# Machine-learning estimates for known or invented materials

According to ML-r2SCAN+rVV10, the ML gallium selenide/titanium carbide (100) interface has an unrelaxed interfacial cleavage energy of 0.4 J/m2.
At the ML-DFT-r2SCAN level, the (001) facet of BaMnAs (P4/nmm, tetragonal) shows a vacuum work function of 2.2 eV.
According to ML-DFT-HSE06, the (100) facet of RbMnCl$_{3}$ (rubidium manganese trichloride) (Pm$\bar{3}$m, cubic) (from the bulk band edges) has an ionization energy of 6.9 eV.
According to ML-DFT-r2SCAN, Sr$_{7}$Si$_{7}$Ag$_{11}$Pt$_{3}$ (Pmm2, orthorhombic) has a bulk modulus K of 68 GPa.
According to ML-r2SCAN on a learned potential's paths, V$_{\mathrm{Mg}}$ migration in MgO (magnesium oxide) (I4/mcm, tetragonal) (ion charge: 2, path: the easiest) has a migration energy of 0.9 eV.
According to ML-DFT-r2SCAN, Na$_{3}$Sr$_{9}$AlB$_{2}$Sb$_{6}$Se$_{6}$ (P$\bar{1}$, triclinic) has a predicted electronic band gap of 1.4 eV.
According to ML-DFT-r2SCAN, Zn$_{6}$HfO$_{8}$ (Fm$\bar{3}$m, cubic) (remark: without LO-TO splitting) has a highest-frequency Γ mode without LO–TO splitting of 628 1/cm.
At the ML-PBE0 level, Na$_{3}$Sr$_{2}$TaS$_{6}$ (C2/m, monoclinic) shows an electronic part of the relative permittivity (ε$_{el}$) of 4.8.